ML estimates for real and hypothetical materials (not calculations)

[ML-r²SCAN] Ti₄As₂S (Cmcm, #63): longitudinal elastic wave velocity (vl) = 6.30 km s⁻¹
[ML-r²SCAN] Ca₃Al₄Y₂ (C2/m, #12): longitudinal elastic wave velocity (vl) = 5.46 km s⁻¹
[ML-r²SCAN] Ti₃ClCa (Imma, #74): longitudinal elastic wave velocity (vl) = 5.56 km s⁻¹
[ML-r²SCAN] ZnPd₅S (P4/mmm, #123): longitudinal elastic wave velocity (vl) = 4.81 km s⁻¹
[ML-r²SCAN] MnV₃O₉ (C2/c, #15): longitudinal elastic wave velocity (vl) = 4.86 km s⁻¹
[ML-r²SCAN] Ba₂NiAu (Pmc2₁, #26): longitudinal elastic wave velocity (vl) = 2.50 km s⁻¹
[ML-r²SCAN] GeZrB₄ (P6/mmm, #191): longitudinal elastic wave velocity (vl) = 8.60 km s⁻¹
[ML-r²SCAN] DyRuBeB (P2₁2₁2₁, #19): longitudinal elastic wave velocity (vl) = 5.16 km s⁻¹
[ML-r²SCAN] PtPd₂Ni (I4/mmm, #139): longitudinal elastic wave velocity (vl) = 4.65 km s⁻¹
[ML-r²SCAN] Mg₃Al (Pm3̄n, #223): longitudinal elastic wave velocity (vl) = 6.46 km s⁻¹
[ML-r²SCAN+rVV10] C₁₂H₁₀N₄O₃ (P1̄, #2): longitudinal elastic wave velocity (vl) = 3.75 km s⁻¹
[ML-r²SCAN+rVV10] ordered SrSe₀.₅S₀.₅ (I4₁/amd, #141): longitudinal elastic wave velocity (vl) = 4.77 km s⁻¹
[ML-r²SCAN] La₇Y₆Mg₂Ni₃₁ (C2/m, #12): longitudinal elastic wave velocity (vl) = 4.63 km s⁻¹
[ML-r²SCAN] Ag2Au9Zn (P4/mmm): longitudinal elastic wave velocity (vl) = 3.17 km s⁻¹
[ML-r²SCAN+rVV10] La₆YSe₈ (Fm3̄m, #225): longitudinal elastic wave velocity (vl) = 4.37 km s⁻¹
[ML-r²SCAN] BaAgGa₁₁ (Cmc2₁, #36): longitudinal elastic wave velocity (vl) = 3.73 km s⁻¹